# Neural-network predictions

CoSnSi₂ (P2₁/c); ML-DFT (r2SCAN); resistivity ρ at 300 K: 38.3 μΩ·cm
TiTaW₂ (F4̄3m); ML-DFT (PBEsol); resistivity ρ at 300 K: 12.4 μΩ·cm
Tb₂MgSc₄As₂H₈ (R3̄m); ML-DFT (r2SCAN); resistivity ρ at 300 K: 34.6 μΩ·cm
La₅Ge₂C₂ (Pnma); ML-DFT (r2SCAN); resistivity ρ at 300 K: 250 μΩ·cm
In₂W₂N₃ (P6₃/mmc); ML-DFT (r2SCAN); resistivity ρ at 300 K: 23.0 μΩ·cm
Ho₃In₂Ag₃O₈ (Cmcm); ML-DFT (r2SCAN); resistivity ρ at 300 K: 27.6 μΩ·cm
Zr₁₁BiAs₂P₆ (Pm); ML-PBEsol with spin–orbit coupling; resistivity ρ at 300 K: 80 μΩ·cm
CaAuMg₂ (Cmcm); ML-PBEsol with spin–orbit coupling; resistivity ρ at 300 K: 15.7 μΩ·cm
Co₃NiPt₂ (P4/mmm); ML-DFT (r2SCAN); resistivity ρ at 300 K: 4.06 μΩ·cm
La₃Zr₄Pt₂N₃ (P2/m); ML-DFT (r2SCAN); resistivity ρ at 300 K: 76 μΩ·cm
ReRh₃Be₁₆Ga₄ (P4̄3m); ML-DFT (r2SCAN); resistivity ρ at 300 K: 30.1 μΩ·cm
Hf₂Ni (I4/mcm); ML-DFT (r2SCAN); resistivity ρ at 300 K: 98 μΩ·cm
GdSc2 (Fd-3m); ML-DFT (PBEsol); resistivity ρ at 300 K: 102 μΩ·cm
La₄Al₆ZnSn₂ (P2/m); ML-DFT (r2SCAN); resistivity ρ at 300 K: 50 μΩ·cm
Y₂Hf₃CN₄ (R3̄m); ML-DFT (r2SCAN); resistivity ρ at 300 K: 14.3 μΩ·cm
Ru₁₁Ge₅ (Pm3̄m); ML-DFT (PBEsol); resistivity ρ at 300 K: 50 μΩ·cm
Zr₃CrB₅ (P6̄2m); ML-DFT (r2SCAN); resistivity ρ at 300 K: 29.9 μΩ·cm
SrMg₂Si₂ (I4/mmm); ML-DFT (PBEsol); resistivity ρ at 300 K: 40.1 μΩ·cm
ZrLaP₂ (R3̄m); ML-DFT (PBEsol); resistivity ρ at 300 K: 19.0 μΩ·cm
Mg₄VAl₅ (P4/mmm); ML-DFT (PBEsol); resistivity ρ at 300 K: 17.3 μΩ·cm
Mo₂Sb (I4/mcm); ML-DFT (r2SCAN); resistivity ρ at 300 K: 63 μΩ·cm
RuRhPt2 (P4mm); ML-PBEsol with spin–orbit coupling; resistivity ρ at 300 K: 11.4 μΩ·cm
Ca₃AlNiGe₃ (P2₁2₁2); ML-DFT (r2SCAN); resistivity ρ at 300 K: 54 μΩ·cm
Ni₃Se₄ (C2/m); ML-DFT (r2SCAN); resistivity ρ at 300 K: 38.4 μΩ·cm